Calculated results with some random noise added

formula & symmetry & system & functional & remark & charge-conserving binding energy for Cl_O(+3) + Nb_Zr(+1) → Cl_O–Nb_Zr(+4) [eV] \\
\hline
monoclinic ZrO2 & P21/c & Cl on O's site next to Nb on Zr's site & approximate HSE06 & the host may rearrange around Cl_O(+3) & -0.97 \\